Rough figures, taken from calculations and perturbed at random.

The approximate r²SCAN+rVV10 value of the ideal work of separation (unrelaxed) for a Pt3Sn(111) contact to single-layer WSe2 is 0.79 J/m^2.
With the approximate r2SCAN meta-GGA functional, the work of separation W_sep without relaxation for the Ni3Ga/a-HfO2 interface (remark: a learned potential made the glass) works out to 1.21 J/m^2.
For reference, the approximate r²SCAN+rVV10 ideal work of separation (unrelaxed) for a CoSi2(110) contact to single-layer Bi2Se3 (remark: the sheet didn't stay whole) is 1.5 J/m^2.
This section concerns NiPd on amorphous HfO2 (remark: a learned potential made the glass), whose work of separation W_sep without relaxation in approximate r2SCAN meta-GGA is 1.60 J/m^2.
As for the crystalline Pd3Ir/a-HfO2 interface, with 4.5 interfacial O atoms per nm² (remark: a learned potential made the glass), the work of separation W_sep without relaxation with approximate r2SCAN meta-GGA comes out at 2.02 J/m^2.
With approximate r2SCAN meta-GGA, the work of separation W_sep without relaxation for the crystalline Ru3Zr/a-HfO2 interface, with 2 interfacial O atoms per nm² (remark: a learned potential made the glass) is about 3.42 J/m^2.
Checked the approximate r²SCAN+rVV10 ideal work of separation (unrelaxed) for a Mo(111) contact to single-layer α-In2Se3 (octahedral In down) (remark: the sheet didn't stay whole) and got about 4.87 J/m^2.
In the case of HfTi on amorphous Al2O3 (remark: a learned potential made the glass), the work of separation W_sep without relaxation from approximate r2SCAN meta-GGA is 4.1 J/m^2.
The value we adopt for the approximate r²SCAN+rVV10 ideal work of separation (unrelaxed) of a Ru(10-11) contact to single-layer ZrSe3 (remark: the sheet didn't stay whole) is about 2.8 J/m^2.
For a system consisting of monolayer MoSSe (Se side down) on Cu(100), the approximate r²SCAN+rVV10 ideal work of separation (unrelaxed) is about 1.49 J/m^2.
